{"compound": "a-SiO₂/(Li,Mo)Ox/a-HfO₂ (Li:Mo = 50:50 in the interlayer)", "method": "ML-r2SCAN meta-GGA", "remark": "a learned potential made the glass; this method failed a lab check; the HfO2 is largely crystalline", "threshold shift [V]": -0.76}